Output of a DFT surrogate for possibly hypothetical materials (not simulated directly):

Calculations on K4AgAuP2(40-1) in #12 with ML-r²SCAN+rVV10 yield a surface energy σ of 0.45 J m-2.
Calculations on KNaSe in #62 with ML-r²SCAN+rVV10 yield a bulk modulus B0 of 24.8 GPa.